Calculated results with some random noise added

monoclinic HfO2, N_O-Sn_Hf complex / approximate HSE06 (remark: the host may rearrange around N_O–Sn_Hf(+5)) / +5/+4 level, VBM-referenced 0.29 eV